Approximate values from a learned model for possibly hypothetical materials (not calculations).

With ML-DFT (r2SCAN), we obtain for Hf2NPuTi (P4/mmm) a reflectance at a wavelength of 650 nm of 53.7 %.